| formula | symmetry | functional | remark | result |
|---|---|---|---|---|
| amorphous ZrO2 covered by Lu3Y | - | ML-DFT (r2SCAN) | a learned potential made the glass; this method failed a lab check | effective work function 3.59 eV |
| SrCa2PbSe4 | Fd-3m, no. 227 | ML-r2SCAN+rVV10 | - | energy of formation -1.92 eV/atom |
| As(01-12)/1L SnS2 junction | - | ML-r2SCAN+rVV10 | - | unrelaxed work of separation 0.33 J/m² |
| CaMg2MnSe4(116) | I4/mmm, no. 139 | ML-DFT (r2SCAN) | - | surface energy 0.40 J/m2 |
| RaZn2Lu6O12 | Pm-3m, no. 221 | ML-DFT (r2SCAN) | - | hole mass 1.24 m_e |
| CuCdBeTe3 | Cm, no. 8 | ML-r2SCAN+rVV10 | - | energy of formation -0.28 eV/atom |
| SrF2(111)/CaAl4O7(100) interface | - | ML-r2SCAN+rVV10 with HSE06 band edges | - | valence offset (film less substrate) -2.40 eV |
| MgO(001) (rock salt structure)–AgMg(110) interface | - | ML-r2SCAN+rVV10 | this method failed a lab check | work of separation 0.58 J/m² |
| C5H6N2O2 | P-1, no. 2 | ML-r2SCAN+rVV10 | - | hole mass 6.5 m_e |
| RbTlAgCl3 | P21/m, no. 11 | ML-r2SCAN+rVV10 | - | hole mass 3.8 m_e |
| SrSnO3/LaLuxY1−xO3 (x = 0.75) interface, strained to BaHf0.75Ti0.25O3 (001) | - | an ML model of a dielectric-dependent hybrid + spin-orbit coupling | this method failed a lab check | electron barrier from the first layer into the second 3.43 eV |
| bilayer AgMo2S2O6F6 | - | ML-r2SCAN+rVV10 | this method failed a lab check | work of separation 0.255 J/m² |